crystal & functional & remark & Young's modulus [GPa] \\
\hline
non-crystalline GeSbSe (atomic ratio Ge:Sb:Se = 15:33:52) & ML-r2SCAN+rVV10 & a learned potential made the glass & 21 \\
non-crystalline Sr₁₄.₇Al₁₂.₅Ca₈.₆Si₇.₃O₅₆.₈ & ML-r2SCAN+rVV10 & a learned potential made the glass & 72 \\